{"compound": "P63/mmc Ru(0001) on R-3m RbNdSe2(10-14), fit 2", "method": "ML-r2SCAN+rVV10 with HSE06 band edges", "remark": "this method failed a lab check; 4f levels left out", "electron injection barrier [eV]": 0.50}
{"compound": "orthorhombic HfZrRu2H6", "space_group": "Amm2", "method": "ML-DFT (r2SCAN)", "modulus of rigidity (G) [GPa]": 69}
{"compound": "rhombohedral Si3O6I", "space_group": "R-3m", "system": "neutral oxygen monovacancy (V_{O}), μ_O at the O-rich limit", "method": "ML-DFT (r2SCAN)", "formation enthalpy [eV]": 5.07}
{"compound": "Pd2Si(0001) contact to Be2C(111)", "method": "ML-r2SCAN+rVV10 with HSE06 band edges", "remark": "this method failed a lab check", "electron injection barrier [eV]": 1.35}
{"compound": "Al0.8125Ga0.1875P/Al0.75Ga0.25As0.9375Sb0.0625 interface, coherently strained to (001)-oriented Al0.1875Ga0.8125P", "method": "ML-HSE06 + SOC", "remark": "this method failed a lab check", "band offset VBM(Al0.8125Ga0.1875P) − VBM(Al0.75Ga0.25As0.9375Sb0.0625) [eV]": -0.94}
{"compound": "tetragonal HfCuSi2", "space_group": "P4/nmm", "method": "ML-DFT (PBEsol)", "predicted bandgap energy [eV]": 0.00}
{"compound": "rhombohedral LiYZrON2", "space_group": "R3m", "method": "ML-hybrid DFT (HSE06)", "predicted bandgap energy [eV]": 3.12}
{"compound": "monoclinic EuPSe3", "space_group": "P21/c", "system": "(2 1 -1) surface, from the bulk band edges", "method": "ML-r2SCAN+rVV10", "valence band maximum below the vacuum level [eV]": 4.53}
{"compound": "tetragonal Ca2EuSbBr3", "space_group": "P4/mmm", "method": "ML-r2SCAN+rVV10", "valence-band hole effective mass [m_0]": 13.4}
{"compound": "RbAuGeSe3", "space_group": "C2/m", "method": "ML-DFT (r2SCAN)", "static dielectric constant": 8.9}
{"compound": "tetragonal Re2Ru3Al2Ir5", "space_group": "P4/mmm", "method": "ML-DFT (r2SCAN)", "bulk modulus [GPa]": 319}
{"compound": "rhombohedral Rb4TlSbCl12", "space_group": "R3m", "method": "ML-r2SCAN+rVV10", "effective mass of electrons [m_0]": 0.71}